Estimates, from a fitted model

Columns: ML-estimated band gap [eV]; ML-estimated formation enthalpy [eV/atom]; ML-estimated dielectric constant
Ba2.55Sr0.45P3N7: 4.11 -1.2 13.1
Cs3Sb1.62Bi0.38Br9: 2.44 -1.3 13.2
Si0.1Ge2.9Ru2: 0.41 -0.34 48.3
CdGeAg2O4: 1.90 -1.1 9.4
Ba2Ni(SH)6: 2.51 -0.9 9.0
Fe0.96Mg0.04Ti2O10P2: 2.03 -2.7 11.7
Tl3CoBr5: 2.76 -0.8 13.5
AgAl0.8Ga0.2Te2: 1.97 -0.41 9.4
KCu2.85Ag0.15S2: 1.42 -0.60 11.9
K2SiAgTe4: 1.38 -0.61 10.3
Ga0.95Al0.05Se: 2.13 -0.9 9.6
Cu2ZnSnS3.2Se0.8: 1.44 -0.56 11.4
Sc2CoTiO6: 2.16 -3.2 21.9
Na2Pd(BrO3)6: 2.41 -0.30 7.1
Nd7Se6Cl9: 2.63 -2.5 15.0
Zn0.9Mn0.1Se: 2.76 -0.9 9.5
Mg0.05Fe0.95Se2: 0.95 -0.38 21.9
Hg7PSe6: 1.24 -0.19 22.4
ErNO: 2.08 -2.5 17.2
Ge0.3Si0.7O2: 7.32 -2.8 5.0
NaBr0.75Cl0.25: 7.07 -1.9 6.2
Cs2Zn(SnS3)2: 2.87 -1.0 8.6
Sr2SiS4 [Pnma, No. 62]: 3.85 -1.8 10.8
KTaSe2O7: 4.52 -1.8 19.8
C9.8Au0.2H8: 2.91 0.12 3.39
RbInTe2: 1.88 -0.8 9.8
Sc0.8Sb1.2Te1.7Se1.3: 0.46 -0.73 67
ZnCo3Te2Br4: 2.18 -0.57 7.8
Cu0.05Si0.95O2: 4.61 -3.0 4.70
In1.1Ga0.9CuS3.5: 1.86 -0.73 10.6
Ga0.94In0.06N: 3.03 -0.67 10.1
Tb0.98Y0.02TeO4Cl: 3.62 -2.2 9.4